| Compound | Symmetry | Case | Functional | Remark | Result |
|---|---|---|---|---|---|
| V3WCr | C2/m | - | ML-r²SCAN | - | C$_{44}$ 45.8 GPa |
| Ba$_{2}$AlRh$_{4}$Sb$_{3}$ | P$\bar{4}$m2 | - | ML-r²SCAN | - | ρ$_{0λ}$ along the best axis 13.9 ×10⁻¹⁶ Ω m² |
| BaCuAs$_{2}$O$_{7}$ | P$\bar{1}$ | temp. 300 K | ML-r²SCAN | - | frequency below which phonons contribute 50% of κ$_{L}$ 44.9 cm⁻¹ |
| Na$_{4}$PbF$_{6}$ | R$\bar{3}$c | - | ML-r²SCAN | - | predicted band-gap deformation potential dE_g/d ln V 0.02 eV |
| InSe$_{3}$ | Cmcm | - | ML-r²SCAN+rVV10 | - | luminous transmittance of a 10 nm thick film 46.3 % |
| MgFe$_{2}$SnC$_{2}$O$_{4}$F$_{12}$ | C2/c | - | ML-r²SCAN+rVV10 | - | largest atomic magnetic moment 4.0 μ_B |
| Si$_{8}$H$_{4}$F$_{3}$N | P2$_{1}$/c | sulfur replacing fluorine | ML-r²SCAN+rVV10 with HSE06 band edges | further charges may be stable | (0/+) defect level below the bottom of the conduction band 2.01 eV |
| HoAgGe | P6$_{3}$mc | - | ML-r²SCAN | - | imaginary part of the dielectric constant due to interband transitions at 5 eV 8.21 |
| HfF4 | I4/mmm | - | ML-r²SCAN and r²SCAN+rVV10 | - | normal-incidence reflectivity from ε$_{∞}$ 0.0500 |
| Mn$_{2}$NbGa | Fm$\bar{3}$m | - | ML-r²SCAN | - | λ × ρ$_{0}$ 12.4 ×10⁻¹⁶ Ω m² |
| ZnCu$_{2}$Ni$_{6}$AgRh$_{6}$ | P4/mmm | - | ML-r²SCAN | - | σ$_{abs}$/V for a small spherical nanoparticle in water at λ = 700–1350 nm 3.00 μm²/μm³ |
| Li$_{21}$Al$_{21}$In$_{4}$CuIr$_{15}$ | P4mm | - | ML-r²SCAN | - | 450 nm reflectance 45.6 % |
| MgSnTe$_{2}$S | C2 | - | ML-r²SCAN shifted to the HSE06 gap | - | Abbe coefficient 6.6 |
| AgMg(110) coating on LaPO$_{4}$(010) (monazite structure) | - | - | ML-r²SCAN+rVV10 | this method failed a lab check | work of adhesion W$_{ad}$ (at most 2γ_metal) 0.63 J/m2 |
| Zn$_{3}$Be$_{3}$Se$_{4}$S$_{2}$ | P1 | - | ML-r²SCAN shifted to the HSE06 gap | - | long-wavelength refractive index 2.38 |
| Ba$_{3}$Nb$_{2}$S$_{9}$ | P2$_{1}$/c | - | ML-r²SCAN+rVV10 and r²SCAN | - | electron-polaron binding energy E$_{b}$ 57 meV |